Estimated by a model fitted to DFT

Calculations on the first-neighbour pair formed by the Zr_In substitutional defect and Re substituting for In in bixbyite In2O3 [Ia-3] with ML-estimated HSE06 yield an energy gain upon Re_In(+2) + Zr_In(+1) → Re_In–Zr_In(+3) of -0.58 eV.

With ML-estimated HSE06, we obtain for the Al_Si substitutional defect adjacent to one F atom in an interstitial position in hafnon (HfSiO4) a binding energy (Fermi level at mid-gap) of -0.19 eV.

Calculations on Re at a Si site next to an extra, interstitial Na atom in quartz (SiO2) [P3221] with ML-HSE06 yield an energy released by the reaction Re_Si(-1) + Na_i(+1) → Re_Si–Na_i(0) of 1.8 eV.

With estimated HSE06, we obtain for C in place of one N atom paired with a Co interstitial in wurtzite AlN a binding energy of the pair in charge state +1 of 1.87 eV.

With estimated HSE06, we obtain for the As_W-P_Se pair in 2H-WSe2 [P63/mmc] a binding energy with pair and constituents neutral of 0.71 eV.

With estimated HSE06, we obtain for interstitial copper next to a potassium interstitial in argutite (GeO2) a charge-conserving binding energy for Cu_i(0) + K_i(+1) + e⁻ → Cu_i–K_i(0) of 0.52 eV.

With ML-HSE06, we obtain for substitutional Se on the O site and interstitial H side by side in α-Al2O3 [R-3c] a neutral complex dissociation energy of 0.11 eV.

Calculations on a Fe_In substitution paired with a Mg atom occupying a Zn site in InGaZnO4 [P2/m] (an ordered alloy) with estimated HSE06 yield a binding energy (positive if they attract) (Fermi level at the conduction band's bottom) of 0.02 eV.

Calculations on interstitial Li next to interstitial Li in polar orthorhombic HfO2 [Pca21] with surrogate HSE06 yield a binding energy at E_F = the host's own trapped hole's level of -0.03 eV.

With ML-estimated HSE06, we obtain for Cl substituting for C and the Be_C substitutional defect on neighbouring sites in 3C-SiC a binding energy with pair and constituents neutral of 3.96 eV.

With ML-predicted HSE06, we obtain for boron at a tungsten site next to molybdenum substituting for tungsten in 2H-WS2 a pair binding energy at total charge -2 of -0.07 eV.

Calculations on a Cl_i interstitial paired with a Co_i interstitial in diamond cubic Si [Fd-3m] with ML-predicted HSE06 yield an energy released by the reaction Cl_i(0) + Co_i(+1) → Cl_i–Co_i(+1) of 0.5 eV.

Calculations on a Ta atom occupying a Si site beside substitutional Ge on the Si sublattice in β-Si3N4 with ML-estimated HSE06 yield a binding energy (positive if they attract) (Fermi level at mid-gap) of 0 eV.

With ML-predicted HSE06, we obtain for one Ca atom in place of a host Ga atom paired with Mo substituting for Ga at nearest-neighbour distance in wurtzite GaN [P63mc] a binding energy (positive if they attract) (between neutral defects) of 2.68 eV.

Calculations on a C atom occupying a Ge site paired with an extra, interstitial K atom in alpha-Ge with ML-predicted HSE06 yield a fixed-charge binding energy (q = +1) of -0.05 eV.

Calculations on a complex of Ni occupying one Y site and substitutional Mg on the Y site at nearest-neighbour separation in C-type Y2O3 with surrogate HSE06 yield an association energy for Mg_Y(-1) + Ni_Y(0) → Mg_Y–Ni_Y(-1) of 0.28 eV.